Estimates, from a fitted model

# ML-estimated thermal conductivity [W/(m K)]; ML-estimated bulk modulus [GPa]; ML-estimated Debye temperature Θ_D [kelvin]; ML-estimated shear modulus [GPa]
Nb6Sn2Zn3 | 11.1, 153, 350, 80
Ca3Si2S6 | 2.89, 47.8, 340, 24
CaSiSe3 | 1.28, 37.4, 240, 18
TlScSb2 | 13.3, 54, 180, 22
AgTbSe2 | 0.89, 56, 210, 24
Zn3Cr6Ga2Te3S12 | 2.07, 74, 310, 35
Li0.53Ag0.47InSe2 | 1.35, 39.8, 200, 15
cubic Sb4Ni3Sn3 [I-43d, no. 220] | 18.1, 92, 260, 44
Lu2Se3 | 3.08, 55, 220, 29
Ti5B2P | 22.9, 168, 650, 120
Sc0.82Yb0.18BO3 [R-3c] | 9.5, 160, 610, 71
Yb2Gd2Er2Ge6O21 | 3.29, 140, 410, 56
As1.8P0.2Ru [Pnnm] | 12.1, 155, 470, 110
CaCoO2 | 4.73, 109, 440, 55
FeHCl2 | 1.86, 21.0, 230, 11
InH5PCFO4 | 1.28, 26.1, 300, 12
NbCu3Se0.41S3.59 | 2.94, 44.6, 290, 26
YHo3S6 | 1.71, 78, 290, 36
LuZrBi | 10.8, 79, 190, 34
NaCaTiTl2F9 | 0.74, 42.0, 250, 19
NaSmTe2 | 1.60, 29.9, 190, 18
SrZrTe3 | 0.68, 41.9, 190, 21
Tb2Fe12As7 | 2.91, 125, 330, 55
Na3SmF6 | 2.07, 45.3, 360, 24
Sc0.52Yb1.48Si2O7 | 3.87, 156, 520, 69
Be0.9Ba0.1S | 8.4, 84, 530, 51
Sn0.03Pb0.97I2 | 0.58, 15.2, 100, 7.1
ZnH2 | 5.01, 23.2, 330, 16
NaTl2Br3 | 0.358, 18.0, 120, 7.5
LiAs2 | 2.26, 34.4, 290, 21
monoclinic Pr0.06Sm0.94Br3 [P21/c, no. 14] | 0.57, 27.5, 160, 13
BaAg2IrS4 | 0.69, 51, 190, 19